Q: What does ML-r2SCAN meta-GGA give for monoclinic Ba35MgZn4O40 (No. 4)?
A: The magnitude of the hydrostatic piezoelectric strain constant is 1.16 pC/N.

Task: estimate the ML-r2SCAN+rVV10 and r2SCAN result for Ga2SeS2 (I41md).
Answer: magnitude of the hydrostatic piezoelectric strain constant 1.14 pC/N

Task: estimate the ML-r2SCAN+rVV10 and r2SCAN result for Fr2RbNbTe4 (I-42m).
Answer: magnitude of the hydrostatic piezoelectric strain constant 0.49 pC/N

Task: estimate the ML-r2SCAN and HSE06 result for SrCa2Co3S3O3 (Cc).
Answer: magnitude of the hydrostatic piezoelectric strain constant 0.99 pC/N

Q: What does ML-r2SCAN+U and HSE06 give for rhombohedral FeCr2GeO6 (No. 146)?
A: The magnitude of the hydrostatic piezoelectric strain constant is 0.75 pC/N.

Task: estimate the ML-r2SCAN meta-GGA result for trigonal Ba7Sr7Cl4F24 (No. 156).
Answer: magnitude of the hydrostatic piezoelectric strain constant 0.53 pC/N

Q: What does ML-r2SCAN+U and HSE06 give for rhombohedral ZnMnTi2O6 (No. 146)?
A: The magnitude of the hydrostatic piezoelectric strain constant is 1.74 pC/N.

Task: estimate the ML-r2SCAN meta-GGA result for orthorhombic Mg2SnGeN4 (No. 31).
Answer: magnitude of the hydrostatic piezoelectric strain constant 0.72 pC/N

Task: estimate the ML-r2SCAN meta-GGA result for BiMg2ScO6 (R3).
Answer: magnitude of the hydrostatic piezoelectric strain constant 1.38 pC/N

Task: estimate the ML-r2SCAN+rVV10 and r2SCAN result for tetragonal MgCdGeSe4 (No. 82).
Answer: magnitude of the hydrostatic piezoelectric strain constant 0.03 pC/N

Task: estimate the ML-r2SCAN meta-GGA result for Ba2LaAlO5 (Cmc21).
Answer: magnitude of the hydrostatic piezoelectric strain constant 3.73 pC/N

Q: What does ML-r2SCAN meta-GGA give for CaAlF5 (P21)?
A: The magnitude of the hydrostatic piezoelectric strain constant is 3.63 pC/N.

Q: What does ML-r2SCAN meta-GGA give for Ga2MoO4(SeO3) (P21)?
A: The magnitude of the hydrostatic piezoelectric strain constant is 5.93 pC/N.

Q: What does ML-r2SCAN meta-GGA give for Zn16S15 (I-43m)?
A: The magnitude of the hydrostatic piezoelectric strain constant is 0.00 pC/N.

Task: estimate the ML-r2SCAN+rVV10 and r2SCAN result for MgZnGeTe4 (I-4).
Answer: magnitude of the hydrostatic piezoelectric strain constant 0.00 pC/N

Task: estimate the ML-r2SCAN meta-GGA result for monoclinic Ca(IO3)2 (No. 4).
Answer: magnitude of the hydrostatic piezoelectric strain constant 32.82 pC/N

Task: estimate the ML-r2SCAN meta-GGA result for tetragonal Ba2MgGe2O7 (No. 113).
Answer: magnitude of the hydrostatic piezoelectric strain constant 0.00 pC/N

Q: What does ML-r2SCAN meta-GGA give for tetragonal AgCdVO4 (No. 82)?
A: The magnitude of the hydrostatic piezoelectric strain constant is 0.00 pC/N.

Q: What does ML-r2SCAN+rVV10 and r2SCAN give for orthorhombic Sr2MgP2 (No. 36)?
A: The magnitude of the hydrostatic piezoelectric strain constant is 1.58 pC/N.

Q: What does ML-r2SCAN+rVV10 and PBEsol+U give for monoclinic HgMnIn4S8 (No. 8)?
A: The magnitude of the hydrostatic piezoelectric strain constant is 4.09 pC/N.

Task: estimate the ML-r2SCAN+rVV10 and r2SCAN result for triclinic PdMo7Se16 (No. 1).
Answer: magnitude of the hydrostatic piezoelectric strain constant 2.76 pC/N

Task: estimate the ML-r2SCAN meta-GGA result for K3BiO3 (I-43m).
Answer: magnitude of the hydrostatic piezoelectric strain constant 0.03 pC/N

Task: estimate the ML-r2SCAN+U and PBEsol+U result for triclinic La5Sc5In8O32 (No. 1).
Answer: magnitude of the hydrostatic piezoelectric strain constant 2.23 pC/N

Q: What does ML-r2SCAN+rVV10 and r2SCAN give for monoclinic VZn3In3Ag6S13 (No. 5)?
A: The magnitude of the hydrostatic piezoelectric strain constant is 0.21 pC/N.

Task: estimate the ML-r2SCAN+U result for tetragonal CoInSeO6 (No. 102).
Answer: magnitude of the hydrostatic piezoelectric strain constant 0.39 pC/N

Task: estimate the ML-r2SCAN meta-GGA result for tetragonal AlTaO4 (No. 109).
Answer: magnitude of the hydrostatic piezoelectric strain constant 0.75 pC/N

Q: What does ML-r2SCAN meta-GGA give for monoclinic K3TiGeSbS4O (No. 5)?
A: The magnitude of the hydrostatic piezoelectric strain constant is 6.69 pC/N.

Task: estimate the ML-r2SCAN+rVV10 and r2SCAN result for Cd11Ag6Ge3Te2S18 (Pc).
Answer: magnitude of the hydrostatic piezoelectric strain constant 0.98 pC/N

Task: estimate the ML-r2SCAN meta-GGA result for rhombohedral CdAl4P4O (No. 160).
Answer: magnitude of the hydrostatic piezoelectric strain constant 0.72 pC/N

Task: estimate the ML-r2SCAN and HSE06 result for monoclinic LuY3O6 (No. 5).
Answer: magnitude of the hydrostatic piezoelectric strain constant 0.25 pC/N

Task: estimate the ML-r2SCAN meta-GGA result for triclinic ZnAl2Se3Te (No. 1).
Answer: magnitude of the hydrostatic piezoelectric strain constant 0.39 pC/N

Task: estimate the ML-r2SCAN+rVV10 and r2SCAN result for rhombohedral CdGaSbSe (No. 160).
Answer: magnitude of the hydrostatic piezoelectric strain constant 0.63 pC/N